Read every value below as a machine-learned estimate of what the stated method would give, not as a calculation or measurement. Some random noise has been added.

Our surrogate r2SCAN estimate of the dopant segregation energy (best interface site relative to the semiconductor interior, negative if the interface is preferred) for the Mo_i defect sitting between the amorphous Hf0.7Ga0.3O1.85 film and the SiGe3(001) surface (remark: an idealized interface; a learned potential made the glass) is -0.1 eV.
Surrogate r2SCAN | the Sb/Si(001) heterointerface hosting Te substituting for Si (remark: an idealized interface) | segregation energy (final minus initial energy as the dopant leaves the semiconductor interior for the best interface site) | about -1.2 eV
The segregation energy (minimum dopant energy over interface sites minus its energy within the semiconductor) that surrogate r2SCAN assigns to an interface between Os (hcp) and Ge(111) containing Ga substituting for Ge (remark: an idealized interface) is -0.8 eV.
The interface segregation energy (lowest-energy interface site minus semiconductor bulk site) for the Cl_i defect at the interface that Si(110) forms with Ir2Si (remark: an idealized interface), according to surrogate r2SCAN, is -2.0 eV.
With surrogate r2SCAN, the best-site segregation energy (interface minus semiconductor interior) for one Sc atom in an interstitial position at the plane of contact between amorphous Al0.6Ti0.4O1.7 and Si(001) (remark: an idealized interface; a learned potential made the glass) is -3.16 eV.
This section concerns the Li_i defect at the plane of contact between Pd2As (relaxed from COD 9012381) and Si(001) (remark: an idealized interface), whose interfacial segregation energy in surrogate r2SCAN is -0.8 eV.
In this work, the energy of segregation (dopant at the optimal interface site minus dopant in the semiconductor) for interstitial Cr at the interface that Si(110) forms with ZrSi2 (remark: an idealized interface) at the surrogate r2SCAN level is -1.83 eV.
For the interface segregation energy (lowest-energy interface site minus semiconductor bulk site) of NiGe on Si(111) with a single S interstitial at the interface (remark: an idealized interface), surrogate r2SCAN yields -1.71 eV.
For one Ni atom in an interstitial position in the interfacial region of amorphous Sc0.9Al0.1O1.5/Si(001) (remark: an idealized interface; a learned potential made the glass), the segregation energy (final minus initial energy as the dopant leaves the semiconductor interior for the best interface site) at the surrogate r2SCAN level of theory is about 0.0 eV.
Note that the surrogate r2SCAN segregation energy (dopant energy at the best interface site minus that inside the semiconductor) for Al at a site normally held by Si at the boundary between Si(110) and a film of V3Si (A15) (remark: an idealized interface) is -1.3 eV.
Turning to an interstitial O atom at the plane of contact between Mg and Si(111) (remark: an idealized interface), the surrogate r2SCAN energy of segregation (dopant at the optimal interface site minus dopant in the semiconductor) amounts to about -1.6 eV.
Within the surrogate r2SCAN approximation, the interface segregation energy (referenced to the dopant inside the semiconductor, negative if the best interface site attracts it) for Ta at an interstitial site placed at the Y5Ge3-on-Si(001) interface (remark: an idealized interface) takes the value about -2.1 eV.
The surrogate r2SCAN prediction for the solute segregation energy (energy with the dopant at its preferred interface site less that with it in the semiconductor) of the Ru interstitial at the boundary between Si(001) and a film of Nb3Rh (remark: an idealized interface) is -2.36 eV.
The surrogate r2SCAN result for the dopant segregation energy (positive if the dopant prefers the semiconductor interior to every interface site) of Ti on SiGe(110) with one P atom in place of a host Si atom at the interface (remark: an idealized interface) is -1.60 eV.
At the surrogate r2SCAN level, the dopant segregation energy (best interface site relative to the semiconductor interior, negative if the interface is preferred) for Bi on a host lattice site at the interface of La (fcc) on Si(111) (remark: an idealized interface) is -0.5 eV.
If you need the interfacial segregation energy for N occupying one Si site at the Si(110) face beneath a layer of Sb (arsenic type) (remark: an idealized interface), surrogate r2SCAN gives -1.4 eV.
Result for the Ni_i defect at the junction of YTe and Si(111) (remark: an idealized interface), surrogate r2SCAN level, dopant segregation energy (best interface site relative to the semiconductor interior, negative if the interface is preferred): -0.81 eV.
